Throughout this document, values are a machine-learned model's estimates of what the named functional would produce, not calculations or measurements. Some random noise has been added.

Within ML-estimated HSE06, the pair binding strength (energy by which the neutral pair lies below its separate neutral constituents) for the S interstitial and Ru substituting for Si in adjacent positions in the HfSiO4 lattice comes to about 3.0 eV.
In ML-estimated r2SCAN, the work of separation after relaxation associated with an interface holding an amount of H equivalent to 1 ML between Pt(001) and zircon-type HfSiO4(100) (remark: not checked against measurements) is 0.1 J/m².
As for a defect pair in orthorhombic Si2N2O with Pt at an interstitial site next to the Ni-on-N substitution, the pair binding energy (neutral charge states, negative if unbound) with ML-estimated HSE06 comes out at 5.5 eV.
ML-estimated HSE06 puts the neutral binding energy (referenced to the two isolated neutral defects, positive if pairing is favoured) for a single O interstitial and Co at an interstitial site on neighbouring sites in germanium at about 0.7 eV.
Our ML-estimated r2SCAN estimate of the relaxed work of adhesion for the Hf(0001)/polar orthorhombic hafnia-type ZrO2(210) interface after the addition of P impurities at 1.4e15 cm⁻² (remark: not checked against measurements) is 0.2 J/m².
Evaluating the neutral-pair binding energy (positive when the pair is more stable than its separate neutral parts) for a complex of the H-on-O substitution and Te substituting for O at nearest-neighbour separation in polar orthorhombic HfO2 with ML-estimated HSE06 gives about 1.2 eV.
For Ni(001) in contact with Al2O3(11-20) (corundum structure) across an interface containing 9.8e14 O atoms per square centimetre (remark: this method failed a lab check: a work of adhesion's change between two substrates), the ML-estimated r2SCAN+rVV10 work of separation after relaxation is about 1.9 J/m2.
Applied to Ag at an interstitial site adjacent to one F atom in an interstitial position in Si (Fd-3m), ML-estimated HSE06 gives the binding energy (neutral pair relative to its separate neutral parts, positive if bound) as about 0.7 eV.
For the RuAl(110)/Sr-ended orthorhombic perovskite-type SrZrO3(101) boundary decorated with H at an areal density of 11.9 nm^-2 (remark: this method failed a lab check: a work of adhesion's change between two substrates), we find the ML-estimated r2SCAN+rVV10 relaxed adhesion energy (work per area to split the interface, minimized over which surface keeps the impurity) to be 0.9 J/m².
